# Approximate values from a learned model for materials that may not exist (not simulated directly)

With ML-r2SCAN with HSE06 band edges, we obtain for C at the P position in CdP2 (P43212) (remark: further charges may be stable) a (0/-) level relative to the valence band maximum of 0.59 eV.